Surrogate-model predictions

monoclinic ZrO2 [P21/c], nearest-neighbor pair of an extra, interstitial C atom and N at an O site / surrogate HSE06 (remark: shallow levels aren't counted) / ε(0/-1) referenced to the valence band edge: 3.41 eV
ZnTe [F-43m], 1NN complex of the C_Zn substitutional defect with In at a site normally held by Zn / ML-predicted HSE06 (remark: shallow levels aren't counted) / transition level above valence band (+3/+1): 0.47 eV
4H-SiC [P63mc], nearest-neighbour pair of Mg occupying one Si site and Te substituting for C / estimated HSE06 (remark: shallow levels aren't counted) / location of ε(+1/0) above the valence band edge: 0.52 eV
α-quartz SiO2, Br on O's site next to a vacancy of Si / surrogate HSE06 (remark: shallow levels aren't counted) / (-2/-3) level measured from the valence band maximum: 6.1 eV
theta-Al2O3, first-neighbour pair formed by an interstitial H atom and an extra C atom between lattice sites / ML-estimated HSE06 (remark: shallow levels aren't counted) / transition level above valence band (+1/0): 3.62 eV
rutile GeO2 [P42/mnm], Ba on Ge's site next to F on O's site / ML-predicted HSE06 (remark: shallow levels aren't counted) / transition level above valence band (0/-1): 1.35 eV
HfZrO4 [Pc], Hf_Zr substitutional defect paired with an interstitial Cr atom at nearest-neighbour distance, an ordered alloy / ML-estimated HSE06 (remark: shallow levels aren't counted) / +4/+3 level, VBM-referenced: 1.23 eV
diamond, single F interstitial with Sn substituting for C as its nearest neighbour / ML-predicted HSE06 (remark: shallow levels aren't counted) / transition level for 0/-1 relative to the VBM: 1 eV